Estimates, from a fitted model

Columns: ML-estimated total thermal conductivity [W/(m K)]; ML-estimated T_m [kelvin]; ML-estimated enthalpy of formation ΔH_f [eV per atom]
Zr0.79Ta0.21S2 | 4.12 1639 -1.64
K0.9Cs0.1CeS2 | 1.77 1813 -2.16
CdRb2SiSe4 | 0.64 1061 -1.06
Li3SnTe3 | 0.88 876 -0.79
Bi2K3Br9 | 0.331 778 -1.29
Mg2Ge0.48Si0.52 | 4.09 1339 -0.30
Co5In3O12 | 8.2 1942 -1.54
Sr3Si8O19 | 2.19 1670 -3.25
GdCl3O12 | 2.41 534 -0.71
Fe4.85Ru0.15SiB2 | 11.9 1691 -0.31
P21/c Cs3AlS3 | 0.56 1043 -1.53
Cu2FeZnSe4 | 3.70 1094 -0.42
LiI0.06Br0.94 | 1.20 793 -1.79
FeSnS2 | 2.19 1095 -0.51
P-3m1 Cs3Sb2I6Cl3 | 0.277 855 -1.17
PrLa3S6 | 1.34 1947 -2.44